Estimated by a model fitted to DFT

Within ML-HSE06, an aluminum–iron defect pair (Al_Ga–Fe_i) in wurtzite gallium(III) nitride (#186) (remark: shallow levels aren't counted) is found to have a (+2/+1) defect level below the bottom of the conduction band of 2.3 eV.
Within estimated HSE06, an aluminum–vacancy defect pair (Al_Hf–V_O) in ordered Hf0.5Zr0.5O2 (#7) (compositionally ordered alloy) (remark: shallow levels aren't counted) is found to have a (-1/-3) defect level below the bottom of the conduction band of 0.19 eV.